{"formula": "Re(0001) on Nb-ended Nb2AlC(0001) (211 MAX structure)", "xc": "ML-r2SCAN+rVV10", "remark": "this method failed a lab check", "work of separation [J/m²]": 5.6}
{"formula": "Ca(001) on CaZrO3(001) (orthorhombic perovskite structure)", "xc": "ML-r2SCAN+rVV10", "remark": "this method failed a lab check", "work of separation [J/m²]": 1.1}
{"formula": "Mo(110) on La2SiO5(−101)", "xc": "ML-r2SCAN+rVV10", "remark": "this method failed a lab check", "work of separation [J/m²]": 1.4}
{"formula": "Sb(0001) on Sr-ended SrHfO3(010) (orthorhombic perovskite structure)", "xc": "ML-r2SCAN+rVV10", "remark": "this method failed a lab check", "work of separation [J/m²]": 0.4}
{"formula": "Bi(0001) on ZrSi(210)", "xc": "ML-r2SCAN+rVV10", "remark": "this method failed a lab check", "work of separation [J/m²]": 0.9}
{"formula": "Bi(0001) on Pt-ended PtCoO2(0001)", "xc": "ML-r2SCAN+rVV10", "remark": "this method failed a lab check", "work of separation [J/m²]": 2.8}
{"formula": "TiAl(101) on Si-ended Ti3SiC2(0001)", "xc": "ML-r2SCAN+rVV10", "remark": "this method failed a lab check", "work of separation [J/m²]": 3.7}
{"formula": "Cd(0001) on Mo-ended Mo3Si(110) (A15 structure)", "xc": "ML-r2SCAN+rVV10", "remark": "this method failed a lab check", "work of separation [J/m²]": 2.6}
{"formula": "CuZn(110) on Nb2C(0001)", "xc": "ML-r2SCAN+rVV10", "remark": "this method failed a lab check", "work of separation [J/m²]": 4.0}
{"formula": "Pt(001) on NbSi2(11−21)", "xc": "ML-r2SCAN+rVV10", "remark": "this method failed a lab check", "work of separation [J/m²]": 5.0}
{"formula": "Cu(001) on SrO(001)", "xc": "ML-r2SCAN+rVV10", "remark": "this method failed a lab check", "work of separation [J/m²]": 0.9}
{"formula": "Rh(001) on TiSi(210)", "xc": "ML-r2SCAN+rVV10", "remark": "this method failed a lab check", "work of separation [J/m²]": 5.1}